A fitted model's guesses for possibly hypothetical materials (not calculations):

Cu2BeCr4S8 in R-3m was studied in ML-r²SCAN and HSE06, where its electronic permittivity equals 9. KRuO$_3$ in Pm was studied in ML-HSE, where its electronic permittivity equals 7.3. Within ML-HSE, Ga$_7$AlP$_8$ in F-43m is found to have an electronic permittivity of 9. Within ML-r²SCAN, Mo3(P2O7)2 in P-1 is found to have an electronic permittivity by r2SCAN of 3.2. Within ML-r²SCAN, Zn5In4Ga4S17 in I-4 is found to have an electronic permittivity by r2SCAN of 5.6. Within ML-HSE, Ba2AsO3N in P-1 is found to have an electronic permittivity of 3.5. Within ML-r²SCANh, Sc16Ge15MoO56 in C2/m is found to have an electronic permittivity of 4.1. PtVO$_4$ in P-42$_1$m was studied in ML-r²SCAN and HSE06, where its electronic permittivity equals 8. Y$_2$Co$_2$O$_5$ in Pna2$_1$ was studied in ML-r²SCAN and HSE06, where its electronic permittivity equals 4.0. Rb2CoSiO4 in Imm2 was studied in ML-r²SCAN+U and HSE06, where its electronic permittivity equals 2.7. Mg$_3$HgO$_4$ in Cm was studied in ML-r²SCAN, where its electronic permittivity equals 3.8. Within ML-GGA-PBEsol, Li$_2$B$_4$O$_7$ in P-1 is found to have an electronic permittivity of 2.6. Within ML-HSE, H$_6$TeO$_6$ in R-3 is found to have an electronic permittivity of 2.6. P4Se3Te3 in Pmc21 was studied in ML-r²SCAN, where its electronic permittivity by r2SCAN equals 20. Within ML-r²SCAN, NaAgGa$_2$S$_4$ in I-4 is found to have an electronic permittivity by r2SCAN of 5.2. Within ML-r²SCAN, V$_5$O$_{12}$ in C2 is found to have an electronic permittivity by r2SCAN of 5.2. Ba$_2$SiO$_4$ in P6$_3$ was studied in ML-r²SCAN+U, where its electronic permittivity equals 3.2. Within ML-r²SCAN, Na4UO5 in I4/m is found to have an electronic permittivity of 3.3. Na4Cu2Ag6Hg3O10 in C2/m was studied in ML-r²SCAN, where its electronic permittivity equals 5.4. Within ML-r²SCAN, CaBiO$_2$I in P3$_2$21 is found to have an electronic permittivity by r2SCAN of 4.5. Cs2CdCr4O14·2H2O in P-1 was studied in ML-HSE, where its electronic permittivity equals 2.8. hexagonal ErGaO$_3$ was studied in ML-HSE06, on the structure from r²SCAN, where its electronic permittivity in HSE06 equals 3.7. Cs$_2$Cd$_3$Te$_4$ in Ibam was studied in ML-HSE, where its electronic permittivity equals 5.5. ScC2SbO8 in C2/m was studied in ML-PBEsol+U, on the structure from r²SCAN+U, where its electronic permittivity equals 3.9. Within ML-r²SCAN, ZnLa$_3$SiN$_5$ in Cm is found to have an electronic permittivity of 7.5. Within ML-r²SCAN, Na$_8$LaAu$_7$O$_{16}$ in Pc is found to have an electronic permittivity by r2SCAN of 4.4. Ba$_6$Pu$_3$CuBi$_3$O$_{20}$ in C2/m was studied in ML-HSE, where its electronic permittivity equals 5.4. Within ML-HSE, PbScO$_2$F in P4mm is found to have an electronic permittivity of 4.1. Within ML-r²SCAN, Ba$_3$SrAg$_8$Si$_4$O$_{16}$ in P-42m is found to have an electronic permittivity by r2SCAN of 4.0. La$_3$Sb$_5$Te$_{12}$ in R3m was studied in ML-r²SCAN, where its electronic permittivity equals 19. AsPSe3 in Pnn2 was studied in ML-r²SCAN and r²SCAN+rVV10, where its electronic permittivity equals 7.7. Within ML-HSE06, on the structure from r²SCAN+U, NbPO$_4$ in C2/c is found to have an electronic permittivity of 4.4.